ML estimates for possibly hypothetical materials.

[ML-r2SCAN+rVV10 with HSE06 band edges] Fd-3m Lu2Ti2O7(110) on I-42d CuInS2(101): valence-band offset (film minus the substrate) = -2.5 eV
[ML-DFT-r2SCAN] rhombohedral Na3ThRh3S8 (space group R-3m): electron effective mass = 0.6 m_e
[ML-r2SCAN+rVV10] rhombohedral Co2Ge3S3 (space group R-3), 300 K: κL (isotopically pure) = 15 W/m-K
[ML-r2SCAN with hybrid band edges] amorphous GaYO3/GaSb (remark: a learned potential made the glass; this method failed a lab check): conduction-edge offset (barrier for electrons) = 1.3 eV
[ML-DFT-r2SCAN] monoclinic Dy2MgTiO6 (space group P2_1/c): high-frequency dielectric constant ε∞ = 4.5
[ML-r2SCAN+U] tetragonal LiCd2YMn2O8 (space group P4_32_12): shear modulus μ = 54 GPa
[ML-r2SCAN with hybrid band edges] amorphous Ga0.7Al0.3O0.91N0.39 on SiGe3 (remark: a learned potential made the glass; this method failed a lab check): conduction-edge offset (barrier for electrons) = 0.4 eV
[ML-r2SCAN+rVV10] non-crystalline GeSiTeSe (atomic ratio Ge:Si:Te:Se = 7:25:16:52) (remark: a learned potential made the glass): tensile modulus = 14 GPa